| crystal | symmetry | case | method | remark | result |
|---|---|---|---|---|---|
| CaCd$_{2}$P$_{2}$ | P$\bar{3}$m1 | Ca diffusion via vacancies, ion charge: 3, path: the easiest | ML-r2SCAN+rVV10 on a learned potential's paths | - | migration barrier 1.72 eV |
| P$_{2}$S$_{6}$Zr | P4$_{2}$/m | temperature: 300 | ML-r2SCAN | - | mean lattice thermal conductivity with one isotope of each element at 300 K by the Boltzmann equation in r2SCAN 1.97 W/(m K) |
| β-Al$_{0.25}$In$_{0.5}$Ga$_{1.25}$O$_{3}$/β-Al$_{1.5}$In$_{0.5}$O$_{3}$, coherently strained to ($\bar{2}$01)-oriented β-AlGaO$_{3}$ | - | - | an ML model of a dielectric-dependent hybrid with spin–orbit coupling | this method failed a lab check | electron barrier from the first layer into the second 1.06 eV |
| terbium pyrogermanate (Tb$_{2}$Ge$_{2}$O$_{7}$) | C2/m | - | ML-r2SCAN | - | hole mass 3.4 m_e |
| PdPt$_{2}$Se$_{12}$Ta$_{4}$ | P$\bar{6}$m2 | - | ML-r2SCAN+rVV10 | - | plasma frequency 1.83 eV |
| Hf$_{4}$Mg$_{15}$Sc$_{6}$Si$_{5}$ | Pm | - | ML-PBEsol | - | estimated band gap 0.00 eV |
| F$_{28}$Hf$_{3}$K$_{2}$Zn$_{3}$ | R$\bar{3}$ | - | ML-r2SCAN | - | shear modulus 12.5 GPa |
| Hf$_{3}$OS$_{5}$ | P2$_{1}$/m | - | ML-r2SCAN+rVV10 | - | shear modulus 30.3 GPa |
| Br$_{3}$ClFe$_{6}$O$_{10}$Tm$_{4}$ | I4/mmm | - | ML-r2SCAN | - | mean electron mass 3.3 m_e |
| IrLa$_{2}$Zn | Amm2 | - | ML-r2SCAN | - | energy of formation -0.58 eV/atom |
| monolayer SnO on PdBi2 | - | - | ML-r2SCAN+rVV10 with HSE06 band edges | this method failed a lab check | electron barrier 1.54 eV |
| non-crystalline Mg$_{0.52}$Si$_{0.39}$Sc$_{0.09}$O$_{1.43}$ | - | - | an ML model of a learned potential | - | density 2.81 g/cm³ |